B$_2$Ba$_2$O$_5$ (P1, #1) by ML-r2SCAN => hydrostatic bulk modulus 49 GPa
K2PaPuF8 (I4/m) by ML-r2SCAN+U => magnetisation 0.414 T